Machine-learning estimates, not calculations

- monoclinic HfO2, Ca-on-Hf substitution with Ca substituting for Hf as its nearest neighbour: surrogate HSE06 binding energy with the Fermi level at the conduction band's bottom -0.78 eV
- β-Ga2O3, extra F atom between lattice sites and Cu substituting for Ga on neighbouring sites: ML-estimated HSE06 complex binding energy, Cu_Ga(+1) + F_i(0) → Cu_Ga–F_i(+1) 0.67 eV
- wurtzite GaN, nearest-neighbor pair of yttrium in place of one gallium atom and substitutional sodium on the gallium sublattice: estimated HSE06 binding energy of the +1 complex 0.14 eV
- 4H-SiC, nearest-neighbour configuration of Fe on the C sublattice and the Cr-on-Si substitution: ML-estimated HSE06 binding energy (positive if they attract) (between neutral defects) 1.19 eV
- A-type La2O3, Al_La substitutional defect with the Mo_La substitutional defect as its nearest neighbour: ML-predicted HSE06 (remark: shallow levels aren't counted) ε(-3/-4) above the valence band maximum 5.13 eV
- Hf0.5Zr0.5O2 in hafnia's polar orthorhombic form, with Hf and Zr in alternate (001) planes, nearest-neighbor pair of a Sr_Hf substitution and C substituting for O: ML-predicted HSE06 (remark: shallow levels aren't counted) ε(-2/-4) referenced to the valence band edge 3.9 eV
- GaSb [F-43m], -1 state of F atom at an interstitial site, zinc-blende: ML-predicted r2SCAN migration barrier 0.9 eV
- monoclinic ZrO2, Ba on Zr's site next to P on O's site: ML-predicted HSE06 binding energy (positive if they attract) (Fermi level at the conduction band's bottom) -0.21 eV